Surrogate-model predictions

formula, theory, work of separation [J/m²]
P63/mcm Hf5Si3(0001) on Pm-3m HoHg(111), ML-r2SCAN+rVV10, 2.9